Machine-learning estimates, not calculations

crystal, functional, work of separation W_sep [J/m^2]
hexagonal V₂GaC(0001)/cubic YRh₂(111), ML-estimated r²SCAN+rVV10, 3.55